# Properties predicted by machine learning for real and hypothetical materials (not first-principles results)

When CuY2RbS4 (space group Cmcm, No. 63) is calculated with ML-r²SCAN, the effective hole mass is 1.1 m₀.